Estimated by a model fitted to DFT

The Cr_i-H_i complex in Si2N2O (Cmc21) was studied in ML-estimated HSE06 (remark: shallow levels aren't counted), where its transition level above valence band (+2/+1) equals 1.96 eV.
A Ca_Sn substitution paired with interstitial copper in rutile SnO2 was studied in ML-estimated HSE06 (remark: shallow levels aren't counted), where its 0/-1 thermodynamic level (from VBM) equals 2.52 eV.
Within estimated HSE06, a nearest-neighbor pair of Zn substituting for Ga and an Al_Zn substitution in crystalline InGaZnO4, with Ga and Zn ordered in rows (remark: shallow levels aren't counted) is found to have a +1/0 level relative to the VBM of 0.27 eV.
One Te atom in place of a host O atom adjacent to the Lu_Hf substitutional defect in monoclinic HfO2 (P21/c) was studied in estimated HSE06 (remark: shallow levels aren't counted), where its ε(+1/-1) above the valence band maximum equals 2.3 eV.